Surrogate-model predictions for real and hypothetical materials (not simulated directly):

Crystal & Theory & Remark & Result \\
\hline
β-Al0.25In0.25Ga1.5O3/β-Al1.25In0.5Ga0.25O3, pseudomorphic on β-Ga2O3(010) & an ML model of a dielectric-dependent hybrid + SOC & this method failed a lab check & band offset VBM(β-Al0.25In0.25Ga1.5O3) − VBM(β-Al1.25In0.5Ga0.25O3) 0.2 eV \\
β-In0.25Ga1.75O3/β-Al0.75Ga1.25O3, pseudomorphic on β-AlGaO3(001) & an ML model of a dielectric-dependent hybrid + SOC & this method failed a lab check & band offset VBM(β-In0.25Ga1.75O3) − VBM(β-Al0.75Ga1.25O3) 0.1 eV \\
β-AlIn0.5Ga0.5O3/β-AlIn0.25Ga0.75O3, pseudomorphic on β-Al0.25Ga1.75O3(−201) & an ML model of a dielectric-dependent hybrid + SOC & this method failed a lab check & band offset VBM(β-AlIn0.5Ga0.5O3) − VBM(β-AlIn0.25Ga0.75O3) 0.3 eV \\
BaTiO3/SrHfO3, pseudomorphic on SrHf0.25Sn0.75O3(001) & an ML model of a dielectric-dependent hybrid + SOC & this method failed a lab check & band offset VBM(BaTiO3) − VBM(SrHfO3) 0.8 eV \\
SrTiO3/PbZr0.5Sn0.5O3 on NaTa0.25Sb0.75O3(001) & an ML model of a dielectric-dependent hybrid + SOC & this method failed a lab check & band offset VBM(SrTiO3) − VBM(PbZr0.5Sn0.5O3) -0.6 eV \\
KTa0.5Sb0.5O3/CaHfO3, pseudomorphic on KTaO3(001) & an ML model of a dielectric-dependent hybrid + SOC & this method failed a lab check & band offset VBM(KTa0.5Sb0.5O3) − VBM(CaHfO3) -0.2 eV \\
LaAl0.5Lu0.5O3/LaLuO3 on SrTiO3(001) & an ML model of a dielectric-dependent hybrid + SOC & this method failed a lab check & band offset VBM(LaAl0.5Lu0.5O3) − VBM(LaLuO3) -0.2 eV \\
β-Al0.25In0.25Ga1.5O3/β-Al1.5In0.5O3, pseudomorphic on β-In0.25Ga1.75O3(010) & an ML model of a dielectric-dependent hybrid + SOC & this method failed a lab check & band offset VBM(β-Al0.25In0.25Ga1.5O3) − VBM(β-Al1.5In0.5O3) 0.3 eV \\
Sr0.5Pb0.5HfO3/AgNbO3, pseudomorphic on SrTiO3(001) & an ML model of a dielectric-dependent hybrid + SOC & this method failed a lab check & band offset VBM(Sr0.5Pb0.5HfO3) − VBM(AgNbO3) 0.2 eV \\
β-Al0.25In0.25Ga1.5O3/β-Al0.75In0.5Ga0.75O3, pseudomorphic on β-Al0.75Ga1.25O3(010) & an ML model of a dielectric-dependent hybrid + SOC & this method failed a lab check & band offset VBM(β-Al0.25In0.25Ga1.5O3) − VBM(β-Al0.75In0.5Ga0.75O3) 0.0 eV \\
β-Al1.25Ga0.75O3/β-Al1.5Ga0.5O3, pseudomorphic on β-AlGaO3(−201) & an ML model of a dielectric-dependent hybrid + SOC & this method failed a lab check & band offset VBM(β-Al1.25Ga0.75O3) − VBM(β-Al1.5Ga0.5O3) 0.1 eV \\
PbZr0.75Ti0.25O3/KTaO3, pseudomorphic on PbZr0.75Ti0.25O3(001) & an ML model of a dielectric-dependent hybrid + SOC & this method failed a lab check & band offset VBM(PbZr0.75Ti0.25O3) − VBM(KTaO3) 0.8 eV \\